Properties predicted by machine learning for materials that may not exist:

formula  symmetry  system  method  remark  result
InₓAl₁₋ₓSb (x = 0.1875)/Hg₀.₁₂₅Cd₀.₈₁₂₅Mg₀.₀₆₂₅Se heterojunction, (001) orientation, at the in-plane lattice constant of InAs  -  -  ML-HSE06 + spin-orbit coupling  this method failed a lab check  ΔEv (In₀.₁₈₇₅Al₀.₈₁₂₅Sb relative to Hg₀.₁₂₅Cd₀.₈₁₂₅Mg₀.₀₆₂₅Se) 1.19 eV
Fr₂Na₃H₅  C2/m, No. 12  -  ML-r2SCAN meta-GGA  -  valence-band hole effective mass 1.66 mₑ
CsUTaO₆  Imma, No. 74  (211) surface plane, from the bulk band edges  ML-HSE06 hybrid DFT  -  VBM depth below vacuum 7.28 eV
Cr₄AlGaN₂  P6̄m2, No. 187  -  ML-HSE06 hybrid DFT  -  estimated Eg 0.00 eV
P42/nmc Zn3P2(001) on P-4m2 Ga2AsP(001) [zincblende (100)]  -  -  ML-r2SCAN+rVV10  this method failed a lab check  W_sep 1.37 J/m^2
stack with a mixed oxide of sodium (50%) and tungsten (50%) between amorphous SiO₂ and amorphous HfO₂  -  -  ML-r2SCAN meta-GGA  a learned potential made the glass; this method failed a lab check; the HfO2 is largely crystalline  Vt shift -1.008 V
amorphous In59Sn22Co19 oxide  -  -  ML-r2SCAN+rVV10  a learned potential made the glass  Young's modulus E 111 GPa
K₄MnO₄  P1̄, No. 2  -  ML-r2SCAN meta-GGA  without LO-TO splitting  highest phonon wavenumber at q = 0 (without LO–TO splitting) 696 1/cm
KCu₆AgBi₂Sb₂  C2, No. 5  (001) surface plane  ML-r2SCAN+rVV10  -  surface energy σ 0.42 J/m^2
I4/mmm In(101) on Fddd TiSi2(010), fit 2  -  -  ML-r2SCAN+rVV10  this method failed a lab check  W_sep 1.71 J/m^2
Ba6Li7Sm6Mn12O36  P2/m  -  ML-HSE06 hybrid DFT  4f levels left out  estimated Eg 2.11 eV
double-layer Ta₂Pd₃Te₅  -  -  ML-r2SCAN+rVV10  this method failed a lab check  work of separation W_sep 0.355 J/m^2